Machine-learning estimates, not calculations

The C_i-Vac_Ge complex in Ge was studied in ML-estimated HSE06, where its E_bind (Vac_Ge^{0} + C_i^{1+} ⇌ (Vac_Ge-C_i)^{1+}, > 0 is attractive) equals 2.62 eV.
Li on Al's site next to a vacancy of Al in α-Al2O3 [R-3c] was studied in estimated HSE06, where its E_bind (Li_Al^{0} + Vac_Al^{0} ⇌ (Li_Al-Vac_Al)^{0}, > 0 is attractive) equals 1.45 eV.
Within ML-estimated HSE06, the Vac_Si-Br_Si complex in zinc-blende SiGe (an ordered alloy) is found to have an E_bind (Br_Si^{1+} + Vac_Si^{0} ⇌ (Br_Si-Vac_Si)^{1+}, > 0 is attractive) of 1.49 eV.
The Na_Ga-Mg_Zn complex in InGaZnO4 [P2/m] (an ordered alloy) was studied in ML-HSE06, where its E_bind (Fermi level at the valence band maximum, > 0 is attractive) equals 0.04 eV.
Within ML-estimated HSE06, the Mg_W-Hf_W complex in 2H-WSe2 is found to have an E_bind (Fermi level in the middle of the gap, > 0 is attractive) of 0.15 eV.
Within surrogate r²SCAN, the C–vacancy pair moving on the Mg sublattice in MgO (doubly negative) is found to have a migration barrier of 2.62 eV.
The Li_i-In_i complex in bixbyite In2O3 was studied in surrogate HSE06, where its E_bind (In_i^{1+} + Li_i^{1+} ⇌ (In_i-Li_i)^{2+}, > 0 is attractive) equals -0.15 eV.
Within estimated r²SCAN, Cd interstitial migration in SiC [F-43m] (3C, net charge 0) is found to have a migration barrier of 1.91 eV.
Within ML-r²SCAN, As migration by the interstitial mechanism in SnO [P4/nmm] (tetragonal, charge +1) is found to have a migration barrier of 0.92 eV.
Within ML-estimated HSE06, Be on Si's site next to interstitial O in α-quartz SiO2 [P3221] is found to have an E_bind (Fermi level at the valence band maximum, > 0 is attractive) of 2.66 eV.
Within surrogate HSE06, Pd on Si's site next to interstitial Si in diamond cubic Si [Fd-3m] (remark: shallow levels aren't counted) is found to have an acceptor level (0/1-) above Ev of 0.96 eV.
Ta on Hf's site next to Ti on Hf's site in HfO2 [Pca21] was studied in estimated HSE06 (remark: shallow levels aren't counted), where its double acceptor level (1-/2-) above Ev equals 5.21 eV.
Within surrogate HSE06, the Sn_Ti-I_O complex in anatase (TiO2) is found to have an E_bind (Fermi level at the conduction band minimum, > 0 is attractive) of -0.06 eV.
Within surrogate HSE06, the Fe_i-In_Ga complex in beta-Ga2O3 [C2/m] (remark: shallow levels aren't counted) is found to have a double donor level (2+/1+) above Ev of 2.03 eV.
The Fe–vacancy pair moving on the Nb sublattice in Nb was studied in ML-r²SCAN, where its migration barrier equals 1.06 eV.
Within estimated HSE06, Li on Cd's site next to N on Te's site in zinc-blende CdTe [F-43m] is found to have an E_bind (Fermi level in the middle of the gap, > 0 is attractive) of -0.16 eV.